Surrogate-model predictions for known or invented materials (not first-principles results).

RbPH2O4 [P21/c] by ML-r²SCAN → r2SCAN gap without the coupling 5.99 eV
CuRhSiSe4 [Imma] by ML-r²SCAN → r2SCAN gap without the coupling 0.57 eV
C6H13HgNO2Se [P21] by ML-r²SCAN → r2SCAN gap without the coupling 3.19 eV
Pb5Ge5O14 [P1] by ML-r²SCAN → r2SCAN gap without the coupling 2.84 eV
NbC2H6TeCl5 [Cmc21] by ML-r²SCAN → r2SCAN gap without the coupling 1.67 eV
CsBa5TaV2Bi2O10 [P21/c] by ML-r²SCAN → r2SCAN gap without the coupling 0.98 eV
Nb2O3(SO3)2 [P21/c] by ML-r²SCAN → r2SCAN gap without the coupling 2.52 eV
Ca2BeC2O7 [P-421m] by ML-r²SCAN → r2SCAN gap without the coupling 5.87 eV
Na2AgF3 [P-6m2] by ML-r²SCAN → r2SCAN gap without the coupling 2.11 eV
C14H26BaO20S2 [P-1] by ML-r²SCAN → r2SCAN gap without the coupling 3.18 eV
Zn12H12Cl4N2Pd [P-1] by ML-r²SCAN → r2SCAN gap without the coupling 1.69 eV
CsSrSb [P4/nmm] by ML-r²SCAN → r2SCAN gap without the coupling 1.88 eV
Ba2HgS3 [Pnma] by ML-r²SCAN → r2SCAN gap without the coupling 1.92 eV
RbInAl2Br8 [R-3] by ML-r²SCAN → r2SCAN gap without the coupling 3.99 eV
RbUSbO6 [P41] by ML-r²SCAN → r2SCAN gap without the coupling 2.19 eV
CsKGeF6 [P312] by ML-r²SCAN → r2SCAN gap without the coupling 6.99 eV